Estimated by a model fitted to DFT

Crystal & Functional & Remark & Work of separation [J/m²] \\
\hline
La (111)/Ta-terminated Ta$_{2}$N (10$\bar{1}$1) & surrogate r2SCAN+rVV10 & this method has passed no lab check, and failed one on pairs that react & 3.3 \\
Hf$_{5}$Ge$_{3}$ (10$\bar{1}$1)/HoRh (110) & surrogate r2SCAN+rVV10 & - & 3.1 \\
TaRu (101)/NbB (010) & surrogate r2SCAN+rVV10 & - & 4.6 \\
RbAu (110)/KI (110) & surrogate r2SCAN+rVV10 & - & 0.3 \\